Estimated by a model fitted to DFT

Crystal & Method & Remark & Result \\
\hline
tetragonal Sn(100)/rhombohedral SrCN2(01-12) interface & ML-r2SCAN+rVV10 & this method failed a lab check: work of separation & ideal work of separation (W_sep) 0.4 J/m² \\
trigonal SrZn2P2(0001)/cubic RbBr(100) interface & ML-r2SCAN+rVV10 & - & ideal work of separation (W_sep) 0.37 J/m² \\
Pt-terminated PtCoO2(0001) (delafossite type)/Be(0001) interface & ML-r2SCAN+rVV10 & this method has passed no lab check, and failed one on pairs that react & separation work 6.18 J/m² \\
I222 Ag2BaSnS4(010) on R-3m NaErS2(0001) & ML-r2SCAN+rVV10 & - & ideal work of separation (W_sep) 0.32 J/m² \\
tetragonal Cu2ZnSnSe4(100)/orthorhombic KNbO3(100) interface & ML-r2SCAN+rVV10 & - & ideal work of separation (W_sep) 0.34 J/m² \\
I4/mmm PbF4(001) on P63/mmc BN(0001) & ML-r2SCAN+rVV10 & - & ideal work of separation (W_sep) 0.45 J/m² \\
cubic LaNi2(110)/monoclinic ScTaO4(110) interface & ML-r2SCAN+rVV10 & this method failed a lab check: work of separation & ideal work of separation (W_sep) 1.8 J/m² \\
tetragonal Nb5Se4(110)/trigonal Hf2N2S(01-11) interface & ML-r2SCAN+rVV10 & this method failed a lab check: work of separation & ideal work of separation (W_sep) 1.5 J/m² \\
hexagonal MoTe2(0001)/monoclinic BeP2(11-1) interface & ML-r2SCAN+rVV10 & - & ideal work of separation (W_sep) 0.35 J/m² \\
orthorhombic CaTi2O4(001)/trigonal Li2ZrF6(10-10) interface & ML-r2SCAN+rVV10 & this method failed a lab check: work of separation & ideal work of separation (W_sep) 1.37 J/m² \\
cubic Pt(110)/orthorhombic LaGaO3(001) interface & ML-r2SCAN+rVV10 & this method failed a lab check: work of separation & ideal work of separation (W_sep) 1.91 J/m² \\
hexagonal Dy(10-11)/rhombohedral Ni3C(01-12) interface & ML-r2SCAN+rVV10 & - & ideal work of separation (W_sep) 3.93 J/m² \\
cubic ThRh3(110)/cubic ScPt(110) interface & ML-r2SCAN+rVV10 & - & ideal work of separation (W_sep) 3.92 J/m² \\
cubic Cu(111)/monoclinic BiVO4(11-1) interface & ML-r2SCAN+rVV10 & this method failed a lab check: work of separation & ideal work of separation (W_sep) 0.86 J/m² \\
cubic Al(111)/trigonal AlPO4(10-10) interface & ML-r2SCAN+rVV10 & this method failed a lab check: work of separation & ideal work of separation (W_sep) 0.65 J/m² \\
cubic Ag(110)/cubic Au(110) interface & ML-r2SCAN+rVV10 & - & ideal work of separation (W_sep) 2.9 J/m² \\